Machine-learning estimates, not calculations

Hf0.5Zr0.5O2 in hafnia's polar orthorhombic form, with Hf and Zr in alternate (001) planes, Fe atom occupying a Hf site paired with Sr substituting for Hf by surrogate HSE06 → pair binding energy (Fe_Hf(+1) + Sr_Hf(+1) → Fe_Hf–Sr_Hf(+2)) 0.42 eV
diamond (C), O_C-Cl_i complex by estimated HSE06 → binding energy evaluated at the conduction band's bottom 4.41 eV